Surrogate-model predictions

Crystal  System  Functional  Neutral binding energy [eV]
Hf0.5Zr0.5O2 in hafnia's polar orthorhombic form, with Hf and Zr in alternate (001) planes  1NN complex of Ta substituting for Hf with Zn at a site normally held by Hf  surrogate HSE06  4.02